Estimates, from a fitted model

compound | ML-estimated formation enthalpy [eV/atom]
Br5Rb2Tl: -1.32
N4Ti3: -1.55
Br18Cl3Ge3Tl13: -0.90
CuF6Na2: -2.14
AuCu3Se2: -0.16
CsF4Yb: -3.87
Be13Nd: -0.15
AuClNiO5S: -1.00
O7Y2Zr2: -3.84
Y2S0.4Se2.6: -2.18
Si0.97Ge0.03: -0.06
GeZn2: -0.04
ClScSe: -2.13
Fe5Pb3: 0.17
Hf7Ta10: -0.05
Cs6Ge2Se7: -1.17
I6O7TeW3: -1.23
PtSi2: -0.44
KN: -0.13
GdCs: 0.10
GaTi: -0.48
BrO4Tb3: -3.68
CrBa2O5: -2.68
ErH3: -0.62